{"formula": "Zr6PtPb", "sg": "F4132", "xc": "ML-r2SCAN meta-GGA", "optical absorption per unit volume of a small spherical particle in water between 700 and 1350 nm [μm²/μm³]": 3.71}
{"formula": "C14H8Cu2N14", "sg": "P21/c", "xc": "ML-r2SCAN+rVV10 shifted to the HSE06 gap", "direct absorption edge (α = 10 μm⁻¹) [eV]": 3.83}
{"formula": "S6H5FAs2O4", "sg": "Pc", "xc": "ML-r2SCAN+rVV10", "predicted lowest direct bandgap [eV]": 2.82}
{"formula": "Tl3TaSeS3", "sg": "R3m", "xc": "ML-r2SCAN+rVV10", "Debye-averaged speed of sound [km/s]": 1.22}